Estimates, from a fitted model

ML-estimated thermal conductivity [W/(cm K)]
Mg2PdO4, 0.082
SbTl3Se3, 0.00318
BaTbFeO4 (#62), 0.0291
GeRhZr (Pnma), 0.103
Bi2F11Fe2I6Rb5, 0.0061
SrGe2S5 (#227), 0.0134
SnH4NO6, 0.0144
Cs3DyF6, 0.0097
CdSi3P2, 0.131
NaTlTe, 0.0052
CuAgO0.02S0.98, 0.00420
Al0.95Ga0.05N, 0.430
CuBi0.03Sb0.97S2, 0.0130
B3I, 0.197
Sc0.96Ho0.04BO3, 0.161
Li3LaSb2, 0.0243